These calculated values have been blurred a little, so none is exact.

Our approximate HSE06 with spin–orbit coupling estimate of the dopant segregation energy referenced to the bulk for As for Ge in the film (site 1, with 1 Ti and 4 Ge as neighbours) at a contact of amorphous Ti0.33(Si,Ge)0.67 on Si0.5Ge0.5, sample 2 is about -1.09 eV.
For Inᵢ diffusion in bulk 2H-tungsten(IV) selenide (P6₃/mmc, q=+1) (remark: r2SCAN's barrier changed by -0.24 eV from the smaller supercell to the larger, so it may not be converged in the cell's size), approximate r2SCAN meta-GGA gives the Em in the (0 0 1) plane as 1.9 eV.
Approximate r2SCAN meta-GGA predicts the highest saddle-point energy for solute jumps for vacancy-mediated As diffusion on the Si sublattice in C54 titanium disilicide (Fddd) to be about 0.34 eV.
According to approximate HSE06 hybrid DFT, the E(Ga site, bulk In₀.₅Ga₀.₅As) − E(main interface site) for Ga- or In-site Al at the In₀.₅Ga₀.₅As-on-InP(001) interface (1.43×10¹⁴/cm²) equals about 0.14 eV.
The value we adopt for the approximate HSE06 hybrid DFT binding energy (neutral defects, positive if bound) of a pair made of P substituting for Te and a vacancy on the Cd sublattice (P_Te–V_Cd) in cubic cadmium(II) telluride (remark: the host may rearrange around P_Te–v_Cd(0); P_Te–v_Cd can rearrange into a lower defect) is about 0.86 eV.
